Surrogate-model predictions

We ran ML-HSE06 on a complex of a vacancy on the O sublattice and Cd on the Hf sublattice at nearest-neighbour separation in monoclinic HfO2 in P21/c and found that its binding energy (positive if they attract) (Cd_Hf(-2) + v_O(+2) → Cd_Hf–v_O(0)) is 1.9 eV.

When Ca on the Al sublattice with the N_i defect as its nearest neighbour in wurtzite AlN is calculated with surrogate HSE06, the fixed-charge binding energy for Ca_Al(-1) + N_i(-1) → Ca_Al–N_i(-2) is -0.19 eV.

When Na occupying one Zn site paired with an interstitial O atom at nearest-neighbour distance in InGaZnO4 in P2/m (an ordered alloy) is calculated with surrogate HSE06, the E_B (neutral) is 1.3 eV.

When the Al_In substitutional defect and F substituting for P on neighbouring sites in zinc-blende InP in F-43m is calculated with estimated HSE06, the binding energy (positive if they attract) (between neutral defects) is 0.36 eV.

We ran surrogate HSE06 on a nearest-neighbor pair of a Fe_i interstitial and an extra, interstitial Co atom in diamond and found that its complex binding energy, Co_i(+1) + Fe_i(+1) → Co_i–Fe_i(+2) is -0.59 eV.

When Zn in place of one In atom beside Cu substituting for Ga in CuAu-I ordered InGaAs2 in P-4m2 (an ordered alloy) is calculated with ML-predicted HSE06, the binding energy (positive if they attract) (Fermi level at mid-gap) is -0.23 eV.

We ran ML-HSE06 on I on the O site next to an extra, interstitial Mn atom in cubic Sc2O3 and found that its complex binding energy for total charge +5 is -0.87 eV.

When Cu on Si's site next to N on Si's site in diamond cubic Si in Fd-3m is calculated with ML-HSE06, the binding energy of the pair in charge state +1 is 1.36 eV.

We ran ML-estimated HSE06 on the nearest-neighbour configuration of the Fe_i defect and the In_Ga substitutional defect in wurtzite GaN and found that its pair binding energy at total charge +1 is 0.02 eV.

When a single Al atom replacing Ge next to the O interstitial in zinc-blende SiGe in F-43m (an ordered alloy) is calculated with ML-predicted HSE06, the charge-neutral pair binding energy is 0.54 eV.

When one O atom in an interstitial position with Y substituting for Si as its nearest neighbour in beta-Si3N4 in P63/m is calculated with ML-HSE06, the binding energy of the +1 complex is 1.39 eV.

We ran estimated HSE06 on a nearest-neighbor pair of a K interstitial and Zn in place of one Ga atom in β-Ga2O3 in C2/m and found that its complex binding energy with E_F at mid-gap is 0.73 eV.

We ran estimated HSE06 on the Cl_O-In_Zr pair in m-ZrO2 and found that its binding energy, neutral complex from neutral partners is 5.14 eV.

We ran ML-estimated HSE06 on Cl replacing a Te atom next to Mo substituting for Cd in zinc-blende CdTe in F-43m and found that its binding energy for all-neutral constituents is 0.37 eV.

We ran ML-predicted HSE06 on the Cl-on-O substitution next to a single Mo atom replacing Cu in cuprite Cu2O and found that its binding energy with the Fermi level at the conduction band's bottom is 0.38 eV.

We ran ML-HSE06 on the S-on-O substitution and interstitial Be side by side in α-quartz SiO2 and found that its binding energy (attraction positive) for S_O(0) + Be_i(0) → S_O–Be_i(0) is 0.35 eV.

We ran surrogate HSE06 on the 1NN complex of the Co_i defect with one Mn atom in place of a host Zr atom in Hf0.5Zr0.5O2 in hafnia's polar orthorhombic form, with Hf and Zr in alternate (001) planes and found that its binding energy of the -1 complex is 0.96 eV.

When Si on Al's site next to Zn on Al's site in zinc-blende AlAs is calculated with ML-HSE06, the binding energy (positive if they attract) (Si_Al(+1) + Zn_Al(-1) → Si_Al–Zn_Al(0)) is 0.38 eV.

When an Al_Ga substitution paired with Zr at a Ga site in zinc-blende GaAs is calculated with estimated HSE06, the binding energy with pair and constituents neutral is -0.01 eV.

We ran ML-predicted HSE06 on interstitial K next to interstitial Na in bixbyite Y2O3 and found that its complex binding energy for total charge 0 is 0.45 eV.

When a complex of Zr on the Al site and a F atom at an interstitial site in α-Al2O3 is calculated with ML-HSE06, the neutral-state association energy is 5.47 eV.

When a complex of one P atom in place of a host Ge atom and Pd on the Ge sublattice at nearest-neighbour separation in germanium is calculated with surrogate HSE06, the binding energy (positive if they attract) (P_Ge(+1) + Pd_Ge(-2) → P_Ge–Pd_Ge(-1)) is 0.85 eV.

When the Al_Si-Lu_Zr complex in zircon, ZrSiO4 is calculated with ML-estimated HSE06, the binding energy for Al_Si(0) + Lu_Zr(-1) → Al_Si–Lu_Zr(-1) is 0.12 eV.

We ran ML-estimated HSE06 on Ca on Ti's site next to interstitial Ni in anatase TiO2 and found that its charge-conserving binding energy for Ca_Ti(-2) + Ni_i(+2) → Ca_Ti–Ni_i(0) is 0.58 eV.